Surrogate-model predictions for materials that may not exist

Ni₃RhSr₂Ge₄ (space group P-4m2, tetragonal) was studied in ML-r²SCAN, where its imaginary part of the interband dielectric function at 0.5 eV equals 66.
Ba8Ca2Mg2In3Pt2 (space group P4/mmm) was studied in ML-r²SCAN, where its imaginary part of the interband dielectric function at 0.5 eV equals 47.
Ir₂RuMn (space group P4/mmm, tetragonal) was studied in ML-r²SCAN, where its imaginary part of the interband dielectric function at 0.5 eV equals 92.
Within ML-r²SCAN, GaNiCoCr (space group F-43m, cubic) is found to have an imaginary part of the interband dielectric function at 0.5 eV of 30.4.
Within ML-r²SCAN, Pt₅RhHf₂ (space group Pbam, orthorhombic) is found to have an imaginary part of the interband dielectric function at 0.5 eV of 14.9.
Within ML-r²SCAN, IrSn₃Mg₈La₂ (space group C2/m, monoclinic) is found to have an imaginary part of the interband dielectric function at 0.5 eV of 36.8.
Within ML-r²SCAN, La3AgGa (space group Cmcm) is found to have an imaginary part of the interband dielectric function at 0.5 eV of 68.
Mn₅Sb (space group Cmmm, orthorhombic) was studied in ML-r²SCAN, where its imaginary part of the interband dielectric function at 0.5 eV equals 49.
SnZn₂Au₈ (space group C2/m, monoclinic) was studied in ML-r²SCAN, where its imaginary part of the interband dielectric function at 0.5 eV equals 109.
Mg2In2Pd21Au7 (space group P4/mmm) was studied in ML-r²SCAN, where its imaginary part of the interband dielectric function at 0.5 eV equals 89.
Within ML-r²SCAN, NbZr₂Mg (space group C2/m, monoclinic) is found to have an imaginary part of the interband dielectric function at 0.5 eV of 91.
Within ML-r2SCAN+rVV10, Sr2AuGeP (space group P4mm) is found to have an imaginary part of the interband dielectric function at 0.5 eV of 4.30.
Sn₂PtSr (space group Cmcm, orthorhombic) was studied in ML-r²SCAN, where its imaginary part of the interband dielectric function at 0.5 eV equals 35.6.
SnZrSe₄ (space group P2/m, monoclinic) was studied in ML-r2SCAN+rVV10, where its imaginary part of the interband dielectric function at 0.5 eV equals 0.88.
Zn₂Pd₂LaEu (space group P-3m1, trigonal) was studied in ML-r²SCAN, where its imaginary part of the interband dielectric function at 0.5 eV equals 77.
Within ML-r2SCAN+rVV10, CoBa (space group P6₃/mmc, hexagonal) is found to have an imaginary part of the interband dielectric function at 0.5 eV of 25.6.